Output of a DFT surrogate for known or invented materials

ML-HSE predicts that a-Ge21Se50S29 (at.%) (remark: a learned potential made the glass) has an estimated band gap excluding tail states of 2.64 eV.
ML-r²SCAN predicts that the (001) surface of Sr2LuO4 in I4/mmm has a WF of 4.26 eV.
ML-r²SCAN predicts that amorphous Fe68Ni17Zr10P5 (remark: a learned potential made the glass) has a formation energy relative to the pure elements of -0.03 eV atom⁻¹.
ML-r²SCAN gives the BaGaSi5O2N7(001) surface in P1 an E_surf of 1.87 J m⁻².
ML-r²SCAN gives the Sm2GaHf3N3(112) surface in Cmcm a WF of 3.18 eV.
ML-r²SCAN gives the Ta2V3B12(10-1) surface in C2/m a WF of 4.47 eV.
ML-r²SCAN gives Sc4Rh3 in R-3m a formation enthalpy of -0.89 eV atom⁻¹.
ML-r²SCAN+rVV10 gives CsScCdTe3 in Cmcm an isotope-pure κph at room temperature, averaged over directions (BTE, r2SCAN) of 1.05 W/(m·K).
ML-r²SCAN+rVV10 predicts that Li2InAlTe4 in I-4 has an electron band mass of 0.53 m₀.
ML-HSE gives Al4CO8 in C2/m an ε∞ of 2.80.
ML-r²SCAN+U gives Bi2Pt2O7 pyrochlore a hole effective mass of 1.84 m₀.
ML-r²SCAN+rVV10 predicts that MgScSi2Te6 in R3 has a formation enthalpy of -0.57 eV atom⁻¹.
ML-r²SCAN+rVV10 gives Tl2CdSnBr6 in R3 a hole effective mass of 0.95 m₀.
ML-HSE06 with spin–orbit coupling predicts that the interface of AlAs0.125P0.75Sb0.125 with SiGe (93.75% Ge), coherently strained to (110)-oriented Ge (remark: this method failed a lab check) has an Ec(Si0.0625Ge0.9375) - Ec(AlAs0.125P0.75Sb0.125) of 0.21 eV.
ML-r²SCAN, quasi-harmonic to first order predicts that Tb12O15N2 in R32 has an average linear CTE at room temperature (r2SCAN) of 7.1 ppm/K.
ML-r²SCAN with HSE06 band edges gives CoGa3 on β-Ga2O3 (-201) (remark: this method failed a lab check) an n-type SBH of 0.47 eV.